Estimates for ideal, clean interfaces

Q: What does surrogate r2SCAN+rVV10 give for the hexagonal Nb<sub>3</sub>S<sub>4</sub>(10-10)/hexagonal CaP(10-10) interface (remark: this method failed a lab check: work of separation)?
A: The work of separation is 1.6 J/m².

Task: estimate the surrogate r2SCAN+rVV10 result for the hexagonal MnAs(10-10)/hexagonal Zr(0001) interface.
Answer: work of separation 3.1 J/m²

Task: estimate the surrogate r2SCAN+rVV10 result for Cmcm Hf3AlN(010) on P-3m1 MgCl2(0001) (remark: this method failed a lab check: work of separation).
Answer: work of separation 0.3 J/m²

Q: What does surrogate r2SCAN+rVV10 give for Pm-3n W(100) on P6/mmm YB2(11-20)?
A: The work of separation is 4 J/m².

Task: estimate the surrogate r2SCAN+rVV10 result for the cubic ScPt(110)/trigonal SnSe<sub>2</sub>(0001) interface (remark: this method failed a lab check: work of separation).
Answer: work of separation 2.2 J/m²

Q: What does surrogate r2SCAN+rVV10 give for the orthorhombic Nb<sub>2</sub>C(201)/monoclinic TaSb<sub>2</sub>(10-1) interface?
A: The work of separation is 2.2 J/m².

Task: estimate the surrogate r2SCAN+rVV10 result for the orthorhombic YGe(001)/B2 NdHg(110) interface.
Answer: work of separation 1.8 J/m²

Task: estimate the surrogate r2SCAN+rVV10 result for the cubic ScS(100)/tetragonal MoO<sub>2</sub>(001) interface.
Answer: work of separation 1.8 J/m²

Q: What does surrogate r2SCAN+rVV10 give for the orthorhombic ScGe<sub>2</sub>(010)/orthorhombic CdP<sub>2</sub>(100) interface (remark: this method failed a lab check: work of separation)?
A: The work of separation is 1.4 J/m².

Q: What does surrogate r2SCAN+rVV10 give for the rhombohedral NaLuS<sub>2</sub>(0001)/cubic AgCl(100) interface?
A: The work of separation is 0.7 J/m².

Q: What does surrogate r2SCAN+rVV10 give for Pnma SrIn2O4(100) on P-3m1 AgScSe2(10-10)?
A: The work of separation is 1.1 J/m².

Q: What does surrogate r2SCAN+rVV10 give for the tetragonal SrGa<sub>4</sub>(101)/tetragonal Ca<sub>2</sub>ZnN<sub>2</sub>(001) interface (remark: this method failed a lab check: work of separation)?
A: The work of separation is 1.2 J/m².

Q: What does surrogate r2SCAN+rVV10 give for RuAl(110) on top of In<sub>2</sub>O<sub>3</sub>(0001) (corundum type) (remark: this method failed a lab check: a work of adhesion's change between two substrates)?
A: The work of separation is 1.7 J/m².

Q: What does surrogate r2SCAN+rVV10 give for the α-Al(100)/cubic Lu<sub>2</sub>Ti<sub>2</sub>O<sub>7</sub>(100) interface (remark: this method failed a lab check: work of separation)?
A: The work of separation is 1.3 J/m².

Q: What does surrogate r2SCAN+rVV10 give for P6/mmm YSi2(10-10) on P63/mmc Ru(10-11)?
A: The work of separation is 4.2 J/m².

Q: What does surrogate r2SCAN+rVV10 give for the monoclinic LaNbO<sub>4</sub>(22-1)/trigonal CaMg<sub>2</sub>Sb<sub>2</sub>(0001) interface?
A: The work of separation is 1 J/m².

Task: estimate the surrogate r2SCAN+rVV10 result for the hexagonal SrAgP(10-10)/3R-CuCrO<sub>2</sub>(1-102) interface.
Answer: work of separation 0.8 J/m²

Task: estimate the surrogate r2SCAN+rVV10 result for the cubic Ba<sub>3</sub>SnO(100)/orthorhombic LaRh(001) interface.
Answer: work of separation 1.5 J/m²

Task: estimate the surrogate r2SCAN+rVV10 result for the cubic YPt<sub>3</sub>(110)/B2 HoHg(100) interface.
Answer: work of separation 4.4 J/m²

Task: estimate the surrogate r2SCAN+rVV10 result for Al<sub>3</sub>Sc(111) on top of K-terminated cubic perovskite-structured KMgF<sub>3</sub>(001) (remark: this method failed a lab check: a work of adhesion's change between two substrates).
Answer: work of separation 0.3 J/m²

Task: estimate the surrogate r2SCAN+rVV10 result for the tetragonal FePt(100)/orthorhombic Rb<sub>2</sub>ZnCl<sub>4</sub>(001) interface (remark: this method failed a lab check: work of separation).
Answer: work of separation 0.8 J/m²

Task: estimate the surrogate r2SCAN+rVV10 result for C2/m Nb2Se(001) on P21212 Pd7Se4(010).
Answer: work of separation 1.7 J/m²

Q: What does surrogate r2SCAN+rVV10 give for the rhombohedral InSe(0001)/hexagonal GaS(0001) interface?
A: The work of separation is 0.2 J/m².

Task: estimate the surrogate r2SCAN+rVV10 result for the hexagonal Mg(0001)/D0a Cu<sub>3</sub>Al(100) interface.
Answer: work of separation 2.1 J/m²

Q: What does surrogate r2SCAN+rVV10 give for the orthorhombic Cu<sub>2</sub>SnTe<sub>3</sub>(101)/cubic LuS(100) interface?
A: The work of separation is 0.9 J/m².

Q: What does surrogate r2SCAN+rVV10 give for the cubic ZnFe<sub>2</sub>O<sub>4</sub>(111)/orthorhombic Ca<sub>2</sub>SnO<sub>4</sub>(010) interface?
A: The work of separation is 1.9 J/m².

Q: What does surrogate r2SCAN+rVV10 give for the orthorhombic PdSe<sub>2</sub>(001)/trigonal Te(10-10) interface?
A: The work of separation is 0.4 J/m².

Task: estimate the surrogate r2SCAN+rVV10 result for the hexagonal Co(10-11)/hexagonal Ru(10-10) interface.
Answer: work of separation 4.7 J/m²

Task: estimate the surrogate r2SCAN+rVV10 result for Fm-3m KF(100) on Cmcm La3TaO7(100).
Answer: work of separation 0.6 J/m²

Task: estimate the surrogate r2SCAN+rVV10 result for Cmcm ScGe(001) on Fm-3m NaCl(100) (remark: this method failed a lab check: work of separation).
Answer: work of separation 0.4 J/m²

Task: estimate the surrogate r2SCAN+rVV10 result for the t-HfO<sub>2</sub>(100)/cubic SrF<sub>2</sub>(110) interface.
Answer: work of separation 1.2 J/m²

Q: What does surrogate r2SCAN+rVV10 give for the hexagonal Hf<sub>2</sub>S(0001)/hexagonal Hf<sub>5</sub>Si<sub>3</sub>(0001) interface?
A: The work of separation is 3.6 J/m².